Surrogate-model predictions

formula; functional; remark; work of separation [J/m²]
HfIr3(111) [Pm-3m]/Pd(100) [Fm-3m] junction; ML-predicted r2SCAN+rVV10; -; 4.5
Cu(110) [Fm-3m]/Ba2OTe(001) [P4/nmm] junction; ML-predicted r2SCAN+rVV10; this method failed a lab check: work of separation; 0.8
TiAl(001) [P4/mmm]/NbGa3(112) [I4/mmm] junction; ML-predicted r2SCAN+rVV10; -; 3.9
NbSi2(0001) [P6_222]/Zr5Al3C(0001) [P6_3/mcm] junction; ML-predicted r2SCAN+rVV10; -; 3.6
ZrGe2(010) [Cmcm]/BaCO3(001) [Pnma] junction; ML-predicted r2SCAN+rVV10; this method failed a lab check: work of separation; 0.3
I4/mmm Na2HgO2(001) on P-3m1 Pr2O3(0001); ML-predicted r2SCAN+rVV10; -; 0.8
Bi4Se3(0001) [R-3m]/Ba4As2O(001) [I4/mmm] junction; ML-predicted r2SCAN+rVV10; this method failed a lab check: work of separation; 0.6
Ba4Sb2O(001) [I4/mmm]/Gd3BiO3(100) [C2/m] junction; ML-predicted r2SCAN+rVV10; -; 0.8
Cu15Si4(100) [I-43d]/Mo5Si3(100) [I4/mcm] junction; ML-predicted r2SCAN+rVV10; -; 4.1
As2Te3(201) [C2/m]/ZnS(110) [F-43m] junction; ML-predicted r2SCAN+rVV10; -; 0.2
RbYS2(10-14) [R-3m]/CaCl2(110) [Pnnm] junction; ML-predicted r2SCAN+rVV10; -; 0.6
LaPd3(100) [Pm-3m]/ZnS(100) [F-43m] junction; ML-predicted r2SCAN+rVV10; this method failed a lab check: work of separation; 1.6
YZn(100) [Pm-3m]/Gd3NbO7(010) [Cmcm] junction; ML-predicted r2SCAN+rVV10; this method failed a lab check: work of separation; 1.4
Fd-3m YPt2(110) on F-43m ScNiBi(110); ML-predicted r2SCAN+rVV10; this method failed a lab check: work of separation; 2.6
MoSi2(001) [I4/mmm]/Cs2TeCl6(100) [Fm-3m] junction; ML-predicted r2SCAN+rVV10; this method failed a lab check: work of separation; 0.4
R-3m Ti5Al2C3(0001) on P63mc CdS(0001)B; ML-predicted r2SCAN+rVV10; this method failed a lab check: work of separation; 3.6
TiN(001)/fluorite-structured CaF2(111) interface; ML-predicted r2SCAN+rVV10; this method failed a lab check: a work of adhesion's change between two substrates; 0.6
La2GeI2(0001) [R-3m]/Cu2S(102) [P4_32_12] junction; ML-predicted r2SCAN+rVV10; -; 0.3
Fm-3m ScS(100) on P-4m2 InGaP2(001) [zincblende (100)]; ML-predicted r2SCAN+rVV10; this method failed a lab check: work of separation; 1
YPd3(100) [Pm-3m]/LaRh(010) [Cmcm] junction; ML-predicted r2SCAN+rVV10; -; 3.1
Y(0001)/rhombohedral MoB2-structured MoB2(01−12) interface; ML-predicted r2SCAN+rVV10; this method has passed no lab check, and failed one on pairs that react; 3.6
Pm-3m Fe4N(110) on R-3c LaCuO3(01-12); ML-predicted r2SCAN+rVV10; -; 5.2
Zr5Si3(10-10) [P6_3/mcm]/ZrTe3(10-1) [P2_1/m] junction; ML-predicted r2SCAN+rVV10; -; 2.5
TiTe2(0001) [P-3m1]/TlSbTe2(10-14) [R-3m] junction; ML-predicted r2SCAN+rVV10; this method failed a lab check: work of separation; 0.3